Properties predicted by machine learning for possibly hypothetical materials:

| Compound | Symmetry | System | Functional | Remark | Result |
|---|---|---|---|---|---|
| ordered InSb0.5P0.5 | I-42d, tetragonal | - | ML-r²SCAN, quasi-harmonic to first order | - | mean linear thermal expansion coefficient at room temperature from r2SCAN 5.6 10⁻⁶/K |
| K(110) on top of TiO2-ended cubic perovskite-structured BaTiO3(001) | - | - | ML-r²SCAN+rVV10 | this method failed a lab check | separation work 1.24 J/m^2 |
| AgSeTl(101) | P4/nmm, tetragonal | from the bulk band edges | ML-r²SCAN+rVV10 | - | ionisation energy 4.19 eV |
| Ra3Zr2O7 | I4/mmm | - | ML-r²SCAN+rVV10 | - | estimated bandgap energy 3.77 eV |
| AlPdRhZn(110) | P4mm, tetragonal | - | ML-r²SCAN | - | adsorption energy of H2O calculated with the r²SCAN functional -0.62 eV |
| IrO2(100) [P42/mnm]/Ba3As2O8(0001) [R-3m] stack | - | - | ML-r²SCAN+rVV10 with HSE06 band edges | this method failed a lab check | Schottky barrier height for electrons 4.90 eV |
| junction between Al0.0625Ga0.9375As0.5625Sb0.4375 and AlxGa1−xAs (x = 0.5625) (substrate: GaAs0.5Sb0.5(001)) | - | - | ML-HSE06 + spin-orbit coupling | this method failed a lab check | E_c(Al0.5625Ga0.4375As) - E_c(Al0.0625Ga0.9375As0.5625Sb0.4375) 0.24 eV |
| amorphous scandium aluminum magnesium oxide (Sc0.64Al0.31Mg0.05O1.475) | - | - | ML-HSE06 | a learned potential made the glass | estimated band gap including tail states 5.15 eV |
| MnNb2O6(012) | P21/c, monoclinic | - | ML-r²SCAN | - | ionisation energy 5.99 eV |
| Cu2Se4V(111) | P-42m, tetragonal | - | ML-r²SCAN+rVV10 | - | E_surf 0.44 J/m^2 |
| La3SbTe3 | C2/m, monoclinic | at T = 300 K | ML-r²SCAN | - | isotopically pure κ_ph 2.42 W/m-K |
| Al2Ba3Pt | Pnma, orthorhombic | neutral platinum vacancy, Pt-rich conditions | ML-r²SCAN | - | energy of formation 2.60 eV |
| Ir(111) on top of ζ-Fe2N-structured Mo2C(110) | - | - | ML-r²SCAN+rVV10 | this method failed a lab check | separation work 4.74 J/m^2 |
| CMn2MoN4Ni2Y2 | R3m, rhombohedral | - | ML-r²SCAN | - | rigidity modulus 99 GPa |
| As2HfMn3NiPd2 | P-62m, hexagonal | - | ML-r²SCAN | - | bare plasma frequency ω_pl 2.40 eV |
| Au4Si4Sr3 | Immm, orthorhombic | - | ML-r²SCAN | - | rigidity modulus 36.4 GPa |